Estimates from a network trained on simulations for possibly hypothetical materials (not calculations)

tetragonal ZrTiAlGa2S (No. 139) | ML-r2SCAN | resistivity–mean free path product (ρλ): 19.8 ×10⁻¹⁶ Ω m²